Crystal	Symmetry	Theory	Colour CIELAB (L*)
FeNi6P	P4/mmm	ML-r2SCAN meta-GGA	84.9